KLi4EuCdI9 (space group No. 167) was studied in ML-r²SCAN+rVV10, where its hole mass equals 25.3 m_e.
As13P8SO2 (space group P21/c) was studied in ML-r²SCAN+rVV10, where its hole mass equals 1.57 m_e.
tetragonal Sr2ZnMoO6 was studied in ML-r²SCAN+rVV10, where its hole mass equals 1.62 m_e.
Within ML-r²SCAN+rVV10, FrCs2KZn2Cl8 (space group No. 11) is found to have a hole mass of 4.6 m_e.